Estimates, from a fitted model

ML-estimated forbidden gap [eV]:
Ba0.8Sr1.2ZnWO6, 3.59
As4GeMg2Sn, 1.27
KSbTe2, 0.50
Ca3In2Se6, 2.33
Ba2SiSe0.04Te3.96, 1.66
Cs2Ti0.6Sn0.4I6, 1.00
Ba0.9Ca0.1B2O4, 6.32
zinc cadmium phosphide (Zn0.57Cd2.43P2) (space group No. 137), 0.80
barium hafnium zirconium nitride (BaHf0.08Zr0.92N2), 1.93
Ag2Se0.04S0.96 (space group No. 19), 0.80
cesium lanthanum silver sulfide (CsLa2AgS4) (space group No. 63), 2.55
Cu3S22Sb3Yb2, 1.25
HfSe2.85S0.15, 1.12
lithium neodymium oxide (LiNdO2), 5.08
GeLa3Se7Tl, 1.90
CrIn3S6, 1.33
Bi2Zr1.96Hf0.04O7, 2.91
LiAl5Se8, 3.34
barium iridium oxide (Ba2Ir2O7), 0.06
Ba3FO8Se3, 4.51
potassium terbium fluoride (KTbF4), 10.08
BrPZn2, 2.73
PrCa0.08Cu2.92O6H6Br3 (space group No. 164), 2.42
barium praseodymium niobium selenide (Ba2PrNbSe6), 1.06